We used a machine-learned model to estimate what the named method would give for every value below; these are not calculations or measurements. Some random noise has been added.

In ML-r²SCAN, the interfacial segregation energy associated with the Ga (α-gallium)/SiGe(001) interface with Se at a site normally held by Si (remark: an idealized interface) is about -2.09 eV.
[ML-r²SCAN] The segregation energy (dopant energy at the best interface site minus that inside the semiconductor) for one Ni atom in an interstitial position sitting between the VSi2 film and the Ge(001) surface (remark: an idealized interface) is -2.43 eV.
The ML-r²SCAN result for the relaxed separation work of the NiAl(110)-on-Y-terminated YB2(11-21) interface carrying C at an areal density of 8.4 nm^-2 (remark: not checked against measurements) is about 1.1 J m⁻².
In the case of the C-on-Si substitution at the buried interface of HfW2-covered Si(110) (remark: an idealized interface), the best-site segregation energy (interface minus semiconductor interior) from ML-r²SCAN is -1.7 eV.
